Surrogate-model predictions

At the ML-predicted r2SCAN+rVV10 level, the Cu<sub>3</sub>Au (111)/B-terminated Mo<sub>2</sub>B (001) interface (remark: this method has passed no lab check, and failed one on pairs that react) shows a W<sub>sep</sub> of 3.23 J/m².
According to ML-predicted r2SCAN+rVV10, InGaP<sub>2</sub> (112) (P-4m2) [zincblende (110)] on top of CaSnO<sub>3</sub> (10-14) (R-3) has a W<sub>sep</sub> of 1.44 J/m².
According to ML-predicted r2SCAN+rVV10, Imma BaPbO3(100) on Pna21 BiInO3(010) has a W<sub>sep</sub> of 2.31 J/m².
At the ML-predicted r2SCAN+rVV10 level, the Li (110)/CoSi<sub>2</sub> (110) interface (remark: this method has passed no lab check, and failed one on pairs that react) shows a W<sub>sep</sub> of 2.26 J/m².
According to ML-predicted r2SCAN+rVV10, Fm-3m ThSe(100) on Pm-3m NdCd(100) has a W<sub>sep</sub> of 1.43 J/m².
According to ML-predicted r2SCAN+rVV10, HoRh (100) (Pm-3m) on top of Pd<sub>3</sub>S (111) (Cmcm) has a W<sub>sep</sub> of 3.5 J/m².
According to ML-predicted r2SCAN+rVV10, SnSe (100) (Pnma) on top of CaZn<sub>2</sub>As<sub>2</sub> (0001) (P-3m1) has a W<sub>sep</sub> of 0.52 J/m².
According to ML-predicted r2SCAN+rVV10, CoPt (001) (P4/mmm) on top of YRh<sub>2</sub> (111) (Fd-3m) has a W<sub>sep</sub> of 3.77 J/m².